Estimates, from a fitted model

Columns: ML-estimated enthalpy of formation ΔH_f [eV/atom]; ML-estimated bulk modulus B [GPa]
Ca2Al2Ge2O9 = -2.95, 135
Ho4Se3 = -1.69, 72
Ti4Sn = -0.30, 113
NbRuO4 = -2.08, 240
RbBrO2F2 = -1.16, 15.0
Eu4OsSe8 = -1.56, 68
Ce2NiN3 = -1.41, 170
Gd2Ge4O11 = -2.55, 139
Ba3In2(SiO4)3 = -3.01, 116
YN3 = -0.56, 85
Tb3EuSi3O12 = -3.59, 150
Sr3O4 = -2.72, 89
CrPd3 = -0.11, 167
La2Al4Sn2S13 = -1.38, 46.7
In0.9Zn0.1Te2 (P-3m1) = -0.32, 25.4
Ce0.1Sm0.9O1.75 (Ia-3, No. 206) = -3.72, 144
AgAsI6 = -0.14, 11.9
Hf0.5Ti0.5C0.98 = -1.01, 238
Nb2CuNi6Pt3 = -0.34, 227
NbAlCu = -0.32, 158
Pr3B20Ti = -0.51, 177
SiTiO4 = -3.20, 173
Pd2SO4 (P2/c, No. 13) = -0.98, 42.4
BaEuCuF7 = -3.43, 58